Machine-learning estimates, not calculations

Q: What does estimated HSE06 give for the 1NN complex of Se substituting for As with Li on the Ga sublattice in zinc-blende GaAs?
A: The energy lowering upon pairing, Li_Ga(-2) + Se_As(+1) → Li_Ga–Se_As(-1) is 1.08 eV.

Task: estimate the estimated HSE06 hybrid DFT result for F on O's site next to interstitial vanadium (V, which isn't a vacancy) in alpha-quartz SiO2 [P3221].
Answer: E_bind (positive means attraction) for Fermi level at the valence band maximum -1.59 eV

Q: What does ML-HSE06 give for H at an interstitial site directly beside the As-on-O substitution in monoclinic HfO2?
A: The binding energy of the complex formed via As_O(+3) + H_i(+1) → As_O–H_i(+4) is -0.15 eV.

Q: What does ML-estimated HSE06 give for Cl occupying one O site next to an interstitial Be atom in α-Al2O3 [R-3c]?
A: The binding energy at E_F = the conduction band's bottom is 0.73 eV.

Q: What does ML-predicted HSE06 give for hafnium replacing an indium atom next to a tin atom occupying an indium site in cubic In2O3?
A: The pair binding energy at total charge +2 is -0.34 eV.

Task: estimate the estimated HSE06 result for the Ga_W-Si_W complex in 2H-WS2 [P63/mmc].
Answer: binding energy at E_F = the valence band's top 0.36 eV

Task: estimate the estimated HSE06 result for the N_O substitutional defect paired with the Ga-on-Al substitution at nearest-neighbour distance in rhombohedral LaAlO3.
Answer: binding energy evaluated at the valence band's top 0.11 eV

Q: What does estimated HSE06 give for the nearest-neighbour pair of one K atom in place of a host W atom and interstitial Be in bulk 2H-WSe2?
A: The reaction energy gain for K_W(-2) + Be_i(+1) → K_W–Be_i(-1) is 2.5 eV.

Q: What does ML-predicted HSE06 give for C on Si's site next to interstitial Ni in 4H-SiC?
A: The binding energy of the pair in charge state -1 is 1.27 eV.

Q: What does ML-HSE06 give for N in place of one O atom next to a Sc atom occupying a La site in hexagonal La2O3?
A: The binding energy (positive if they attract) (N_O(0) + Sc_La(0) → N_O–Sc_La(0)) is 0.12 eV.

Q: What does surrogate HSE06 give for Fe on the Ga site next to N in place of one O atom in crystalline InGaZnO4, with Ga and Zn ordered in rows?
A: The charge-neutral pair binding energy is 0.08 eV.

Q: What does estimated HSE06 give for the Be interstitial as a nearest neighbour of the Ge-on-C substitution in cubic diamond (C)?
A: The energy gain upon Ge_C(0) + Be_i(+1) → Ge_C–Be_i(+1) is -0.12 eV.

Task: estimate the surrogate HSE06 result for the first-neighbour pair formed by Hf on the Si sublattice and a single S atom replacing O in Si2N2O [Cmc21].
Answer: binding energy (positive if they attract) (Hf_Si(0) + S_O(+2) + 2 h⁺ → Hf_Si–S_O(+4)) 1.76 eV

Q: What does ML-HSE06 give for the first-neighbour pair formed by one Lu atom in place of a host Hf atom and one La atom in place of a host Hf atom in Hf0.5Zr0.5O2 in hafnia's polar orthorhombic form, with Hf and Zr in alternate (001) planes?
A: The binding energy of the 0 complex is 0.71 eV.

Q: What does ML-estimated HSE06 give for Te on S's site next to interstitial Ni in 2H-MoS2 [P63/mmc]?
A: The equilibrium binding energy at mid-gap is -0.04 eV.

Q: What does ML-HSE06 give for a single F atom replacing O with the Zr_Sn substitutional defect as its nearest neighbour in alpha-SnO [P4/nmm]?
A: The binding energy (positive if they attract) (between neutral defects) is 0.01 eV.

Q: What does ML-estimated HSE06 give for chromium in an interstitial position next to vanadium in an interstitial position in diamond cubic Si [#227]?
A: The complex binding energy ((Cr_i-vanadium_i)^1+ formed from Cr_i^1+ + vanadium_i^0, positive means attraction) is 1.03 eV.

Task: estimate the ML-predicted HSE06 result for the Sn_Hf-Zr_Hf complex in HfSiO4 [I41/amd].
Answer: binding energy for E_F pinned at the valence band's top -0.06 eV

Task: estimate the estimated HSE06 result for the nearest-neighbour configuration of the C-on-Se substitution and W on the Zn sublattice in zinc-blende ZnSe [F-43m].
Answer: binding energy with pair and constituents neutral 3.45 eV

Task: estimate the surrogate HSE06 result for a complex of a single N atom replacing O and a single Sb atom replacing Ga at nearest-neighbour separation in β-Ga2O3 [C2/m].
Answer: fixed-charge binding energy (q = +5) -1.93 eV

Task: estimate the ML-estimated HSE06 result for an extra O atom between lattice sites and F at a site normally held by As side by side in In0.5Ga0.5As, with In and Ga in alternate (001) planes (the real alloy is mostly random).
Answer: fixed-charge binding energy (q = +2) 0.72 eV

Q: What does ML-estimated HSE06 give for an extra, interstitial O atom beside In in place of one Ga atom in wurtzite GaN?
A: The equilibrium binding energy at mid-gap is -0.09 eV.

Task: estimate the ML-HSE06 result for a complex of carbon substituting for germanium and phosphorus in place of one germanium atom in hexagonal GeO2.
Answer: binding energy associated with C_Ge(+1) + P_Ge(+1) → C_Ge–P_Ge(+2) -0.18 eV

Q: What does surrogate HSE06 give for the nearest-neighbour configuration of F on the Te sublattice and a single H interstitial in zinc-blende CdTe?
A: The energy lowering upon pairing, F_Te(+1) + H_i(-1) → F_Te–H_i(0) is 1.44 eV.